KMnP<sub>2</sub>S<sub>6</sub> in C2 by ML-r²SCAN+rVV10 -> predicted band gap 0.39 eV